In place of calculations or measurements, all entries below give a machine-learned model's estimate of what the named method would yield. Some random noise has been added.

ML-predicted r²SCAN puts the energy of segregation (dopant at the optimal interface site minus dopant in the semiconductor) for substitutional Te on the Si site at the interface between HfSi and SiGe(110) (remark: an idealized interface) at -2.3 eV.
The entry for the Zr₂Si/Ge(111) interface with a single Ta interstitial (remark: an idealized interface) records the ML-predicted r²SCAN segregation energy (energy change on moving the dopant from inside the semiconductor to its most stable interface site) as -3.1 eV.
The ML-predicted r²SCAN functional places the segregation energy (energy change on moving the dopant from inside the semiconductor to its most stable interface site) for an interstitial Sc atom at the junction of Er₅Si₃ and Ge(111) (remark: an idealized interface) at -1.5 eV.
Evaluating the segregation energy (negative when the best interface site is more stable than a site inside the semiconductor) for the Cr interstitial at the Si(111) face beneath a layer of MoAl₅ (relaxed from COD 1522874) (remark: an idealized interface) with ML-predicted r²SCAN gives -2.0 eV.
We report the ML-predicted r²SCAN segregation energy for a single W interstitial sitting between the Cr (bcc) film and the Ge(001) surface (remark: an idealized interface) as -3.84 eV.
At the ML-predicted r²SCAN level, the interfacial dopant segregation energy for substitutional B at the plane of contact between Ir₂Si (Co2Si type) and SiGe(001) (remark: an idealized interface) is -0.4 eV.
As for an extra Mn atom between lattice sites located at the Si(110)/HfGe₂ boundary (remark: an idealized interface), the bulk-to-interface segregation energy with ML-predicted r²SCAN comes out at -1.98 eV.
The ML-predicted r²SCAN number for the dopant segregation energy (best interface site relative to the semiconductor interior, negative if the interface is preferred) of Bi on the Si sublattice at the interface of SiGe(110) with an overlayer of Mn₅Ge₃ (remark: an idealized interface) is -0.8 eV.
With the ML-predicted r²SCAN functional, the interface segregation energy (lowest-energy interface site minus semiconductor bulk site) for Sc at an interstitial site at the junction of Mo (bcc) and Si(110) (remark: an idealized interface) works out to -2.5 eV.
